A fitted model's guesses for possibly hypothetical materials:

We ran ML-HSE06 with spin–orbit coupling on the interface of Ga$_{0.125}$In$_{0.875}$As with AlAs grown on InP(001) (remark: this method failed a lab check) and found that its electron barrier from the first layer into the second layer is 0.78 eV.
We ran ML-r2SCAN+rVV10 on the TaSi$_2$(0001) (C40 type)–Fe(110) interface (remark: this method failed a lab check) and found that its W$_{sep}$ is 4.77 J m-2.
When the (11$\bar{1}$) face of monoclinic La$_3$Y$_9$As$_2$RhO$_{24}$ (C2/m) is calculated with ML-r²SCAN, the surface energy per unit area is 1.08 J m-2.
We ran ML-HSE on the (10$\bar{2}$) face of monoclinic YZnB$_5$O$_{10}$ (P2$_1$/c) (from the bulk band edges) and found that its E$_{vac}$ − E$_{VBM}$ is 8.25 eV.
When antisite S on the Bi sublattice ($\mathrm{S_{Bi}}$) in rhombohedral RbBiS$_2$ (R$\bar{3}$m) (in the growth that favours it most) is calculated with ML-r2SCAN+rVV10 with HSE06 band edges (remark: further charges may be stable), the ΔH$_f$ (E$_F$ = E$_{VBM}$ + E$_g$/2) is 1.66 eV.
We ran ML-r2SCAN+rVV10 on NbSe$_2$(0001) on a SnF$_2$(101) [P2$_1$2$_1$2$_1$] substrate (remark: this method failed a lab check) and found that its W$_{sep}$ is 0.26 J m-2.
When monoclinic CaLaIr (C2/m) is calculated with ML-r²SCAN, the rigidity modulus is 16.8 GPa.
When a Ti$_5$Te$_4$(110)/Li$_2$Te(111) stack is calculated with ML-r2SCAN+rVV10 with HSE06 band edges (remark: this method failed a lab check), the Φ$_{Bn}$ is 1.53 eV.
When tetragonal Ni$_2$Rh$_2$AsP (P4mm) is calculated with ML-HSE, the estimated E$_g$ is 0.00 eV.
We ran ML-r²SCAN on orthorhombic AgGa$_3$Al (Pmma) and found that its bulk elastic modulus is 74 GPa.
We ran ML-r2SCAN+rVV10 on a-Ba$_{23}$Ag$_{20}$Sn$_2$Te$_{55}$ (at.%) (remark: a learned potential made the glass) and found that its material density is 5.99 g/cc.
When the H interstitial ($\mathrm{H_{i}}$) in orthorhombic CuBe$_2$AlTe$_4$ (Pmn2$_1$) is calculated with an ML model of the study of a defect (r2SCAN+rVV10, against HSE06's band edges) (remark: further charges may be stable), the formation energy of the defect with the Fermi level at mid-gap, under growth conditions that favour it is 1.27 eV.
We ran ML-r²SCAN on trigonal C$_3$O (P$\bar{3}$1c) (remark: without LO-TO splitting) and found that its highest-frequency Γ mode without LO–TO splitting is 1794 cm⁻¹.
When a dilute Zr solute in W (Pm-3n) is calculated with ML-r²SCAN, the dissolution energy from the elemental solute is 0.54 eV.
We ran ML-r²SCAN on the (010) face of triclinic SrIrSi$_2$ (P$\bar{1}$) and found that its vacuum work function is 3.44 eV.
We ran ML-r2SCAN+U on triclinic Mg$_2$CeTi$_4$O$_4$(SiO$_4$)$_4$ (P$\bar{1}$) and found that its rigidity modulus is 71 GPa.